Machine-learning estimates, not calculations

When vacancy-mediated Sc diffusion on the Si sublattice in SiC in P63mc (4H, singly negative) is calculated with ML-r2SCAN, the migration barrier is 4.15 eV.

We ran estimated HSE06 on an I-for-Si substitution neighboring a Be-for-Si substitution (I_Si–Be_Si) in zinc-blende Si0.5Ge0.5 (atomically ordered alloy) (remark: shallow levels aren't counted) and found that its transition level ε(1+/1−) measured from the VBM is 0.71 eV.

We ran estimated HSE06 on Na at an interstitial site neighboring a W-for-Ga substitution (Na_i–W_Ga) in wurtzite GaN in P63mc and found that its binding energy of the complex (positive = bound) for W_Ga^{3+} + Na_i^{1+} -> (W_Ga–Na_i)^{4+} is -1.37 eV.

When a Hf vacancy defect neighboring a B-for-Hf substitution (Vac_Hf–B_Hf) in baddeleyite-type HfO2 is calculated with ML-predicted HSE06, the binding energy of the complex (positive = bound) for neutral defects is 1.34 eV.

When Re_i migration in Al2O3 in R-3c (corundum, singly positive) is calculated with ML-HSE06, the migration barrier is 3.53 eV.

We ran ML-r2SCAN on Re migration by the vacancy mechanism in BN in F-43m (zinc-blende, on B's site, paired with a vacancy of B, charge -2) and found that its migration barrier is 3.94 eV.

We ran ML-HSE06 on As_i migration in ZrO2 in P42/nmc (tetragonal, singly negative) and found that its migration barrier is 0.99 eV.

We ran ML-predicted HSE06 on Mg on Mo's site next to Zn on Mo's site in 2H-MoS2 in P63/mmc and found that its binding energy of the complex (positive = bound) for Mg_Mo^{1-} + Zn_Mo^{1-} -> (Mg_Mo–Zn_Mo)^{2-} is 0.77 eV.